# Output of a DFT surrogate for known or invented materials

Calculations on Ca2Ta2O7(110) grown on tetragonal ZrO2(100) with ML-r2SCAN+rVV10 (remark: this method failed a lab check) yield a separation work of 1.7 J m⁻².
With ML-HSE06, we obtain for the (110) surface of CsTmGeS4 (space group P212121) (from the bulk band edges) (remark: 4f levels left out) an ionization energy of 6.4 eV.
Calculations on Ni substituting for Nb in Ta4Nb2O15 (space group R3c) with ML-r2SCAN with HSE06 band edges (remark: further charges may be stable) yield a (1+/0) thermodynamic transition level above the valence band edge of 1.3 eV.
Calculations on Cmcm DyCl3(010) on R-3 ZnSnF6(01-12) with ML-r2SCAN+rVV10 with HSE06 band edges (remark: 4f levels left out) yield a valence band step from ZnSnF6 to DyCl3 of 3.5 eV.
With ML-r2SCANh, we obtain for CsAu (space group Fm-3m) an estimated band gap of 3.1 eV.
With ML-r2SCAN+rVV10 with HSE06 band edges, we obtain for ML GeSe on a RuAl(110) electrode (remark: this method failed a lab check) a barrier height ΦBn of 0.9 eV.
With ML-r2SCAN+rVV10, we obtain for Al(100) grown on SiC2N4(100) (remark: this method failed a lab check) a separation work of 1.0 J m⁻².
With ML-r2SCAN+rVV10, we obtain for a (11-20)-oriented surface of β-TeO3 a surface energy of 1.5 J m⁻².
With ML-r2SCAN, we obtain for HoMn2 (space group I4/mmm) a modulus of rigidity (G) of 45 GPa.
Calculations on a Ge/GaAs0.4375P0.5625 heterostructure on GaAs(001) with ML-HSE06 with spin–orbit coupling (remark: this method failed a lab check) yield a conduction band step from Ge to GaAs0.4375P0.5625 of 0.2 eV.
With ML-PBE0, we obtain for Y substituting for As in GaBiAs2 (space group P-43m) (remark: further charges may be stable) a (1+/0) thermodynamic transition level above the valence band edge of 0.2 eV.
Calculations on NaTi6O12 (space group C2/m) with ML-PBEsol yield a modulus of rigidity (G) of 55 GPa.
With ML-r2SCAN, we obtain for DyMn3Ni13Sn2 (space group I4/mmm) a modulus of rigidity (G) of 73 GPa.
Calculations on a-SiO2/a-HfO2 (oxide layer: 50% Sc + 50% Gd) with ML-r2SCAN (remark: a learned potential made the glass; this method failed a lab check; the HfO2 is largely crystalline) yield a threshold voltage shift of -0.29 V.
Calculations on Ge(100) with a TaRh3 overlayer with ML-r2SCAN yield a γ_int of 0.5 J m⁻².
Calculations on molybdenum containing dissolved oxygen at 600 kelvin with ML-r2SCAN yield a free energy change per solute atom on segregation from the bulk to grain boundaries of -2.7 eV.